Approximate values from a learned model for known or invented materials (not calculations).

ML-r2SCAN meta-GGA gives amorphous Cu96Ti4 oxide (remark: a learned potential made the glass) a dielectric constant κ (static) of 14.2.

ML-r2SCAN meta-GGA gives Ga₂O₃–SiO₂ glass (85.2 mol% Ga₂O₃, 14.8 mol% SiO₂) (remark: a learned potential made the glass) a dielectric constant κ (static) of 10.5.

ML-r2SCAN meta-GGA gives HfO₂–Al₂O₃–La₂O₃ glass (63 mol% HfO₂, 18.5 mol% Al₂O₃, 18.5 mol% La₂O₃) (remark: a learned potential made the glass) a dielectric constant κ (static) of 18.2.

ML-r2SCAN meta-GGA predicts that Te₀.₇₃B₀.₂₇O₁.₂N₀.₄₄ glass (remark: a learned potential made the glass) has a dielectric constant κ (static) of 18.0.